Estimates from a network trained on simulations:

According to ML-r2SCAN meta-GGA, Zr5Ru4Mg (space group No. 123) has a modulus of rigidity (G) of 72 GPa.
At the ML-r2SCAN meta-GGA level, Ti3WN6 (space group No. 148) shows a predicted E_g of 0.9 eV.
At the ML-r2SCAN meta-GGA level, Cu2V3Ga2 (space group C2/m) shows a formation energy from the elements of -0.1 eV/atom.
According to ML-r2SCAN meta-GGA, the (01-15) surface plane of Hf5C3N2 (space group No. 166) has a H adsorption energy (r2SCAN) of -0.4 eV.
At the ML-r2SCAN meta-GGA level, La2Pt5Cu5 (space group No. 47) shows a plasma energy ħω_p of 4.1 eV.
At the ML-r2SCAN meta-GGA level, La3FeAl3Sn2 (space group No. 189) shows a predicted E_g of 0.0 eV.
According to ML-r2SCAN+rVV10, ZnGe2Se (space group No. 164) (temperature: 300) has an average lattice thermal conductivity κ_L at 300 K without isotope scattering (Boltzmann transport equation, r2SCAN) of 11 W/m-K.
According to ML-r2SCAN meta-GGA, the (110) surface plane of SrCo4Al8 (space group No. 139) has a surface energy per unit area of 1.6 J/m2.
At the ML-r2SCAN meta-GGA level, glassy magnesium zinc oxynitride (Zn/(Mg+Zn) = 0.23, N/(N+O) = 0.26) (remark: a learned potential made the glass) shows a predicted bandgap energy with band tails included of 2.1 eV.
At the ML-r2SCAN+rVV10 level, amorphous Ga69Zn31 oxide (remark: a learned potential made the glass) shows a mass per unit volume of 5.3 g cm⁻³.
According to ML-r2SCAN meta-GGA, Cs3RbSnO4 (space group P21/c) has a hole eff. mass of 12 m0.
At the ML-r2SCAN+rVV10 level, glassy Y0.56Hf0.44O1.72 (remark: a learned potential made the glass) shows an elastic modulus (E) of 127 GPa.
According to an ML model of a learned potential, glassy silicon yttrium scandium oxynitride (Y/(Si+Y+Sc) = 0.32, Sc/(Si+Y+Sc) = 0.06, N/(N+O) = 0.32) has a density (d) of 3.6 g cm⁻³.
According to ML-r2SCAN meta-GGA, Nb8Cu (space group No. 131) has a modulus of rigidity (G) of 40 GPa.
According to ML-r2SCAN+rVV10 with HSE06 band edges, the LaOBr (001) (matlockite structure)–AgMg (110) interface has an electron Schottky barrier of 1.2 eV.
According to ML-r2SCAN+U, silver manganese phosphate (AgMnPO4) (space group No. 2) (remark: without LO-TO splitting) has a highest Γ-point phonon frequency of 1075 cm-1.
According to ML-r2SCAN meta-GGA, LiH2AsO3 (space group No. 33) (at a temperature of 300 K) has a κ_L (isotopically pure) of 1.9 W/m-K.
At the ML-HSE06 hybrid DFT level, Ga7As3O18 (space group No. 14) shows a high-frequency dielectric constant of 3.6.
According to ML-r2SCAN+rVV10 with HSE06 band edges, trigonal BaMg2As2 (0001) on top of trigonal PtS2 (0001) has a valence band offset (BaMg2As2 relative to PtS2) of 0.7 eV.
According to ML-rev-vdW-DF2, the (02-21) surface plane of In2Bi2S5 (space group No. 164) has a work function of 4.6 eV.
According to ML-r2SCAN meta-GGA, glassy Si0.67Sc0.17Ta0.16O1.995 (remark: a learned potential made the glass) has a form. energy of -3.0 eV/atom.
At the ML-r2SCAN meta-GGA level, LaIr2GaGe (space group No. 107) shows a bulk modulus B_0 of 139 GPa.
At the ML-r2SCAN meta-GGA level, the (11-20) surface plane of Zr4Fe2Co3Ni18Pt8 (space group No. 156) shows a work function of 4.5 eV.
According to ML-r2SCAN with hybrid band edges, amorphous Ti0.9Si0.1O2 on Si3Ge (remark: a learned potential made the glass; this method failed a lab check) has a conduction band discontinuity (Ti0.9Si0.1O2 minus Si3Ge) of 0.4 eV.